{"formula": "trigonal WSeO", "sg": "P-3m1", "xc": "ML-r2SCAN+rVV10", "Debye velocity [km/s]": 2.41}
{"formula": "monoclinic lanthanum orthoarsenate (LaAsO4)", "sg": "P21/c", "xc": "ML-r²SCAN", "Debye velocity [km/s]": 3.28}
{"formula": "orthorhombic CuNi4Pd2Pt2Au2", "sg": "Amm2", "xc": "ML-r²SCAN", "Debye velocity [km/s]": 2.32}
{"formula": "monoclinic N15H13F", "sg": "Cc", "xc": "ML-r2SCAN+rVV10", "Debye velocity [km/s]": 2.23}
{"formula": "tetragonal Ca-Mg-Al compound Ca5MgAl4", "sg": "P4/mmm", "xc": "ML-r²SCAN", "Debye velocity [km/s]": 3.86}
{"formula": "monoclinic yttrium orthoniobate (YNbO4)", "sg": "P2/c", "xc": "ML-r²SCAN", "Debye velocity [km/s]": 3.99}
{"formula": "triclinic Sr6NbIn(GeO3)6", "sg": "P-1", "xc": "ML-r2SCAN+U", "Debye velocity [km/s]": 3.23}
{"formula": "Ca4Be9BiNO17", "sg": "Pmn21", "xc": "ML-r²SCAN", "Debye velocity [km/s]": 5.13}
{"formula": "monoclinic KRu(SeO3)2", "sg": "C2/c", "xc": "ML-r²SCAN", "Debye velocity [km/s]": 2.58}
{"formula": "rhombohedral Ba-Pt-Ga-Fe compound Ba2Pt6GaFe", "sg": "R-3m", "xc": "ML-r²SCAN", "Debye velocity [km/s]": 1.85}
{"formula": "orthorhombic V3NiCo2ZnAl2", "sg": "Amm2", "xc": "ML-r²SCAN", "Debye velocity [km/s]": 4.08}
{"formula": "tetragonal Pd5AuGe (palladium gold germanide)", "sg": "P4/mmm", "xc": "ML-r²SCAN", "Debye velocity [km/s]": 2.26}
{"formula": "orthorhombic Sc-Al-Ni-Pd compound Sc4Al6NiPd2", "sg": "P21212", "xc": "ML-r²SCAN", "Debye velocity [km/s]": 4.06}
{"formula": "Ba2MgIn", "sg": "Fm-3m", "xc": "ML-r²SCAN", "Debye velocity [km/s]": 1.93}
{"formula": "tetragonal Ca-Sr-Pd compound Ca5SrPd4", "sg": "P4/mmm", "xc": "ML-r²SCAN", "Debye velocity [km/s]": 2.28}
{"formula": "rhombohedral ZnHfSiTe", "sg": "R3m", "xc": "ML-r²SCAN", "Debye velocity [km/s]": 2.37}
{"formula": "cubic Ta-Ga-Bi compound TaGaBi", "sg": "F-43m", "xc": "ML-r²SCAN", "Debye velocity [km/s]": 2.14}
{"formula": "monoclinic Zn3RhGa3Si2 (zinc rhodium gallium silicide)", "sg": "C2/c", "xc": "ML-r²SCAN", "Debye velocity [km/s]": 2.49}
{"formula": "Sc4SiPTe2", "sg": "P2/m", "xc": "ML-r²SCAN", "Debye velocity [km/s]": 3.73}
{"formula": "BiSc2Si2O9", "sg": "P21/m", "xc": "ML-r2SCAN+U+rVV10", "Debye velocity [km/s]": 3.90}
{"formula": "ScMnC2", "sg": "P63/mmc", "xc": "ML-r²SCAN", "Debye velocity [km/s]": 5.74}
{"formula": "monoclinic Ca2Sb2O2Se3", "sg": "C2/m", "xc": "ML-r²SCAN", "Debye velocity [km/s]": 2.42}
{"formula": "Ni2V3Pt4", "sg": "C2/m", "xc": "ML-r²SCAN", "Debye velocity [km/s]": 3.04}
{"formula": "tetragonal Ag6Mg3F14 (silver magnesium fluoride)", "sg": "P4/n", "xc": "ML-r²SCAN", "Debye velocity [km/s]": 2.19}
{"formula": "monoclinic Ra3CrAs2O9", "sg": "P2", "xc": "ML-r2SCAN+U", "Debye velocity [km/s]": 2.38}
{"formula": "SrCu(SeO3)2", "sg": "C2/c", "xc": "ML-r²SCAN", "Debye velocity [km/s]": 2.48}
{"formula": "Zr6RhAs2", "sg": "P-62m", "xc": "ML-r²SCAN", "Debye velocity [km/s]": 3.38}
{"formula": "monoclinic Mg-Pd-Au compound Mg8Pd2Au", "sg": "C2/m", "xc": "ML-r²SCAN", "Debye velocity [km/s]": 2.54}
{"formula": "Sr2AuO2F", "sg": "R-3m", "xc": "ML-r²SCAN", "Debye velocity [km/s]": 1.81}
{"formula": "monoclinic Cs3UF6 (cesium uranium fluoride)", "sg": "C2/m", "xc": "ML-r2SCAN+U", "Debye velocity [km/s]": 1.50}
{"formula": "orthorhombic Hf-Pt-Zn compound HfPt4Zn3", "sg": "Pmma", "xc": "ML-r²SCAN", "Debye velocity [km/s]": 2.32}
{"formula": "orthorhombic S2Pd2Ge", "sg": "Fdd2", "xc": "ML-r²SCAN", "Debye velocity [km/s]": 2.07}